Surrogate-model predictions

When Fe on Sn's site next to W on Sn's site in alpha-SnO (P4/nmm) is calculated with surrogate HSE06 hybrid DFT (remark: shallow levels aren't counted), the charge-state transition level (0/+) referenced to the VBM is 0.52 eV. We ran ML-estimated HSE06 hybrid DFT on As on O's site next to interstitial Li in ceria (CeO2) (Fm-3m) (remark: shallow levels aren't counted) and found that its charge-state transition level (4+/6+) referenced to the VBM is 1.47 eV. When a pair made of copper at an interstitial site and gallium substituting for oxygen (Cu<sub>i</sub>–Ga<sub>O</sub>) in ZnO is calculated with ML-HSE06 hybrid DFT, the binding energy E<sub>b</sub> (Ga<sub>O</sub><sup>+</sup> + Cu<sub>i</sub><sup>+</sup> -> (Ga<sub>O</sub>-Cu<sub>i</sub>)<sup>2+</sup>, positive if bound) is 0.17 eV. When a pair made of yttrium substituting for tungsten and a tungsten-on-sulfur antisite defect (Y<sub>W</sub>–W<sub>S</sub>) in 2H-WS<sub>2</sub> (P6<sub>3</sub>/mmc, #194) is calculated with ML-HSE06 hybrid DFT (remark: shallow levels aren't counted), the charge-state transition level (−/0) referenced to the VBM is 0.47 eV. When Ca on Hf's site next to interstitial C in monoclinic HfO2 (P21/c) is calculated with ML-predicted HSE06 hybrid DFT, the binding energy E<sub>b</sub> (neutral defects, positive if bound) is 5.16 eV. When a pair made of fluorine at an interstitial site and tin substituting for boron (F<sub>i</sub>–Sn<sub>B</sub>) in zinc-blende BN is calculated with estimated HSE06 hybrid DFT, the binding energy E<sub>b</sub> (Sn<sub>B</sub><sup>+</sup> + F<sub>i</sub><sup>+</sup> -> (Sn<sub>B</sub>-F<sub>i</sub>)<sup>2+</sup>, positive if bound) is -0.24 eV. When migration of the phosphorus interstitial in AlN (q = +3) is calculated with ML-r2SCAN meta-GGA, the migration barrier is 1.55 eV. We ran surrogate HSE06 hybrid DFT on migration of the calcium interstitial in rutile GeO<sub>2</sub> (P4<sub>2</sub>/mnm, #136) (q = +2) and found that its migration barrier is 0.39 eV. When a pair made of zirconium substituting for gallium and tantalum substituting for gallium (Zr<sub>Ga</sub>–Ta<sub>Ga</sub>) in β-Ga<sub>2</sub>O<sub>3</sub> (C2/m, #12) is calculated with ML-HSE06 hybrid DFT, the binding energy E<sub>b</sub> (Fermi energy at mid-gap, positive if bound) is -0.61 eV. We ran ML-predicted HSE06 hybrid DFT on migration of the iron interstitial in ordered ferroelectric HfZrO<sub>4</sub> (Pc, #7) (q = +3) and found that its migration barrier is 2.65 eV. We ran ML-predicted HSE06 hybrid DFT on interstitial Cr next to interstitial Li in C (Fd-3m) and found that its binding energy E<sub>b</sub> (Cr<sub>i</sub><sup>-</sup> + Li<sub>i</sub><sup>0</sup> -> (Cr<sub>i</sub>-Li<sub>i</sub>)<sup>-</sup>, positive if bound) is 3.11 eV. When W on Zr's site next to interstitial Mn in monoclinic ZrO2 (P21/c) is calculated with surrogate HSE06 hybrid DFT, the binding energy E<sub>b</sub> (Fermi energy at mid-gap, positive if bound) is 0.01 eV. We ran ML-HSE06 hybrid DFT on a pair made of fluorine at an interstitial site and tungsten substituting for titanium (F<sub>i</sub>–W<sub>Ti</sub>) in tetragonal SrTiO<sub>3</sub> (I4/mcm, #140) and found that its binding energy E<sub>b</sub> (Fermi energy at the conduction band edge, positive if bound) is 0.04 eV. When a pair made of molybdenum substituting for beryllium and magnesium substituting for beryllium (Mo<sub>Be</sub>–Mg<sub>Be</sub>) in alpha-BeO is calculated with estimated HSE06 hybrid DFT (remark: shallow levels aren't counted), the charge-state transition level (0/+) referenced to the VBM is 5.38 eV. When a pair made of sodium substituting for silicon and germanium substituting for silicon (Na<sub>Si</sub>–Ge<sub>Si</sub>) in zircon-type HfSiO<sub>4</sub> is calculated with ML-estimated HSE06 hybrid DFT, the binding energy E<sub>b</sub> (Ge<sub>Si</sub><sup>0</sup> + Na<sub>Si</sub><sup>3-</sup> -> (Ge<sub>Si</sub>-Na<sub>Si</sub>)<sup>3-</sup>, positive if bound) is 0 eV. We ran ML-predicted HSE06 hybrid DFT on a pair made of nitrogen substituting for silicon and indium substituting for carbon (N<sub>Si</sub>–In<sub>C</sub>) in 4H-SiC (remark: shallow levels aren't counted) and found that its charge-state transition level (−/0) under the CBM is 0.5 eV. When a pair made of zinc substituting for yttrium and chlorine substituting for oxygen (Zn<sub>Y</sub>–Cl<sub>O</sub>) in cubic Y<sub>2</sub>O<sub>3</sub> is calculated with surrogate HSE06 hybrid DFT (remark: shallow levels aren't counted), the charge-state transition level (2−/0) referenced to the VBM is 5.02 eV. When a pair made of lithium at an interstitial site and magnesium substituting for aluminum (Li<sub>i</sub>–Mg<sub>Al</sub>) in sapphire (Al<sub>2</sub>O<sub>3</sub>) is calculated with estimated HSE06 hybrid DFT, the binding energy E<sub>b</sub> (neutral defects, positive if bound) is 7.96 eV. When a pair made of antimony substituting for lanthanum and gallium substituting for oxygen (Sb<sub>La</sub>–Ga<sub>O</sub>) in A-La<sub>2</sub>O<sub>3</sub> is calculated with surrogate HSE06 hybrid DFT (remark: shallow levels aren't counted), the charge-state transition level (3+/5+) referenced to the VBM is 2.33 eV. We ran ML-HSE06 hybrid DFT on a pair made of vanadium at an interstitial site and carbon at an interstitial site in β-Si<sub>3</sub>N<sub>4</sub> and found that its binding energy E<sub>b</sub> (C<sub>i</sub><sup>2-</sup> + vanadium<sub>i</sub><sup>0</sup> -> (C<sub>i</sub>-vanadium<sub>i</sub>)<sup>2-</sup>, positive if bound) is 1.81 eV. We ran ML-HSE06 hybrid DFT on a pair made of nitrogen at an interstitial site and a chlorine substitutional (N<sub>i</sub>–Cl<sub>Ge</sub>) in Ge (remark: shallow levels aren't counted) and found that its charge-state transition level (0/+) referenced to the VBM is 0.53 eV. We ran estimated HSE06 hybrid DFT on a pair made of zirconium substituting for indium and arsenic substituting for oxygen (Zr<sub>In</sub>–As<sub>O</sub>) in bixbyite In<sub>2</sub>O<sub>3</sub> and found that its binding energy E<sub>b</sub> (Fermi level at the host's own trapped hole's level, positive if bound) is -1.47 eV. When a pair made of carbon substituting for selenium and aluminum substituting for zinc (C<sub>Se</sub>–Al<sub>Zn</sub>) in ZnSe is calculated with ML-HSE06 hybrid DFT, the binding energy E<sub>b</sub> (Fermi energy at mid-gap, positive if bound) is 1.32 eV. We ran ML-estimated HSE06 hybrid DFT on Mg on Ga's site next to W on In's site in CuAu-I ordered InGaAs2 (P-4m2) (an ordered alloy) and found that its binding energy E<sub>b</sub> (Mg<sub>Ga</sub><sup>-</sup> + W<sub>In</sub><sup>2+</sup> -> (Mg<sub>Ga</sub>-W<sub>In</sub>)<sup>+</sup>, positive if bound) is 0.53 eV. We ran ML-estimated HSE06 hybrid DFT on a pair made of a gallium self-interstitial and the nitrogen vacancy (Ga<sub>i</sub>–V<sub>N</sub>) in GaN (remark: shallow levels aren't counted) and found that its charge-state transition level (+/2+) under the CBM is 0.8 eV. When a pair made of cobalt at an interstitial site and arsenic substituting for indium (Co<sub>i</sub>–As<sub>In</sub>) in InP is calculated with estimated HSE06 hybrid DFT, the binding energy E<sub>b</sub> (As<sub>In</sub><sup>+</sup> + Co<sub>i</sub><sup>+</sup> -> (As<sub>In</sub>-Co<sub>i</sub>)<sup>2+</sup>, positive if bound) is -0.02 eV. We ran ML-predicted HSE06 hybrid DFT on a pair made of the oxygen vacancy and calcium substituting for magnesium (V<sub>O</sub>–Ca<sub>Mg</sub>) in MgO (remark: shallow levels aren't counted) and found that its charge-state transition level (0/+) referenced to the VBM is 3.8 eV. When a pair made of fluorine at an interstitial site and sodium substituting for gallium (F<sub>i</sub>–Na<sub>Ga</sub>) in GaAs is calculated with ML-predicted HSE06 hybrid DFT (remark: shallow levels aren't counted), the charge-state transition level (−/0) referenced to the VBM is 0.18 eV. We ran ML-estimated HSE06 hybrid DFT on a pair made of potassium at an interstitial site and an iron substitutional (K<sub>i</sub>–Fe<sub>Si</sub>) in Si and found that its binding energy E<sub>b</sub> (Fermi energy at mid-gap, positive if bound) is 0.31 eV. We ran ML-estimated HSE06 hybrid DFT on interstitial Na next to interstitial vanadium (V, which isn't a vacancy) in α-quartz SiO2 (P3221) and found that its binding energy E<sub>b</sub> (neutral defects, positive if bound) is 2.62 eV.